Values estimated by a neural network for known or invented materials (not simulated directly):

Within ML-r2SCAN, the ZrIr3/AlGaAs2(001) interface is found to have a specific interface energy γi of 0.59 J m-2.
Within ML-r²SCAN with HSE06 band edges, a substitutional Si impurity at the Ga site (SiGa) in Zn2GaPN4 in I-4, tetragonal (remark: further charges may be stable) is found to have a transition level ε(0/+) measured from the VBM of 3.88 eV.
The (101) face of YRhSi in Pnma, orthorhombic was studied in ML-RPBE, where its E_ads of CO (RPBE) equals -1.74 eV.
Within ML-HSE06, CuW2F12 in P-1 is found to have a predicted bandgap of 1.63 eV.
CdGaPS in R3m was studied in ML-HSE06+D3, where its εs equals 9.9.
melt-quenched amorphous 63.5TiO2-11.8Nb2O5-18.8GeO2-5.9Ta2O5 (mol%) was studied in ML-r2SCAN (remark: a learned potential made the glass), where its ε(0) equals 21.6.
Within ML-r²SCAN with HSE06's shift, amorphous Al71Bi29 oxide (remark: a learned potential made the glass; this method failed a lab check) is found to have a predicted optical band gap (Tauc) of 4.00 eV.
The (12-30) face of FePt6Cu in P-6, hexagonal was studied in an ML model of the study of adsorption in HSE06+D4 (starting from r²SCAN+rVV10's structures), where its H adsorption energy (HSE06+D4) equals -0.74 eV.
Ba7HgTe7 in P4/nmm (temperature: 300) was studied in ML-r2SCAN, where its r2SCAN-BTE orientationally averaged lattice thermal conductivity at room temperature in the isotopically pure limit equals 2.49 W/(m·K).
LiNdO2 in P21/c, monoclinic was studied in ML-r2SCAN, where its high-frequency dielectric constant ε∞ (r2SCAN) equals 4.10.
Within ML-r2SCAN, MgIn2GeO6 in R3, rhombohedral is found to have an optical dielectric constant of 3.99.
Within ML-r2SCAN, crystalline HfTaN2 on amorphous HfSiO4 (remark: a learned potential made the glass; this method failed a lab check) is found to have a WF_eff of 4.67 eV.
A substitutional As impurity at the S site (AsS) in CuAlHfS4 in Imma, orthorhombic (at the defect's most favorable μ limit) was studied in ML-r²SCAN+rVV10 with HSE06 band edges (remark: further charges may be stable), where its midgap formation energy equals 1.43 eV.
Within ML-r2SCAN, Hf12In4Sb3N14 in P-43m is found to have a predicted bandgap of 0.00 eV.
Within ML-r2SCAN, the (10-10) surface of Pt7Ni2 in P-31m is found to have a workfunction of 5.26 eV.
Within ML-r²SCAN+rVV10 with HSE06 band edges, Fm-3m SrF2(111) on P63/mmc MoSe2(0001), fit 2 is found to have a ΔEv (film relative to the substrate) of -4.13 eV.
the Sb(01-12)/ML WSSe (Se side down) contact was studied in ML-r²SCAN+rVV10, where its unrelaxed work of adhesion equals 0.35 J m-2.
KLiPbO3 in Cmcm was studied in ML-r2SCAN, where its high-frequency dielectric constant ε∞ (r2SCAN) equals 3.83.
Sr4SeBr6 in P63mc, hexagonal (at T = 300 K) was studied in ML-r²SCAN+rVV10, where its lattice contribution to thermal conductivity in the isotopically pure limit equals 0.64 W/(m·K).
amorphous B53Al17Ti16Si14 oxide was studied in ML-r2SCAN (remark: a learned potential made the glass), where its ε(0) equals 5.63.
Within ML-r2SCAN, Sc4AgCu3 in Im-3m, cubic is found to have a shear modulus of 42.6 GPa.
Within ML-r²SCAN+rVV10, RbHgAsS4 in P21/m, monoclinic is found to have a hole effective mass of 1.33 m_0.
Rb4Sr4Cu4SnCO14 in Pmn21, orthorhombic was studied in ML-r2SCAN, where its heat of formation equals -1.84 eV per atom.
Within ML-r²SCAN+rVV10 with HSE06 band edges, Fm-3m K2Te(111) on I41/a SrMoO4(001) is found to have a ΔEv (film relative to the substrate) of 3.47 eV.
K2NpCl2Br4 in I4/mmm was studied in ML-r²SCAN+rVV10, where its hole effective mass equals 7.1 m_0.
Within ML-r2SCAN, amorphous SiO2/HfO2 with an oxide layer of 50% Gd and 50% V, at 3.6×10¹⁴ cations/cm² (remark: a learned potential made the glass; this method failed a lab check; the HfO2 is largely crystalline) is found to have a ΔVt of -0.259 V.
Sr2AgPaS5 in Cmc21, orthorhombic was studied in ML-r²SCAN+rVV10, where its predicted bandgap equals 0.94 eV.
Within ML-r2SCAN, melt-quenched amorphous 36.9B2O3-27Ta2O5-36.1ZnO (mol%) (remark: a learned potential made the glass) is found to have an ε(0) of 10.5.
Within ML-r²SCAN with HSE06 band edges, an O monovacancy (VO) in yttrium oxide in Ia-3, cubic (remark: further charges may be stable) is found to have a transition level ε(−/0) measured from the VBM of 5.37 eV.
Ni3Mo4O15 in P-1 was studied in ML-r²SCAN+U (remark: without LO-TO splitting), where its highest-frequency Γ mode without LO–TO splitting equals 964 1/cm.
Within ML-r2SCAN, LiAgSn6Pd2Au2 in Cmmm, orthorhombic is found to have a predicted bandgap of 0.00 eV.
I4/mmm TiAl3(112) on I41/amd HfSiO4(101) was studied in ML-r²SCAN+rVV10 with HSE06 band edges (remark: this method failed a lab check), where its Ec − EF at the interface equals 2.98 eV.